Machine-learning estimates, not calculations

estimated r2SCAN+rVV10 gives Im-3m K(100) on P63/mmc Ta2GaC(0001) an ideal work of separation (W_sep) of 0.96 J/m².

estimated r2SCAN+rVV10 predicts that orthorhombic ZrPtGe(001) on a cubic PaAs(100) substrate has an ideal work of separation (W_sep) of 2.56 J/m².

estimated r2SCAN+rVV10 gives tetragonal indium(110) on a cubic PaIr3(110) substrate an ideal work of separation (W_sep) of 3.75 J/m².

estimated r2SCAN+rVV10 gives monoclinic Cu2SiSe3(010) on a cubic magnesium germanide (110) substrate an ideal work of separation (W_sep) of 0.99 J/m².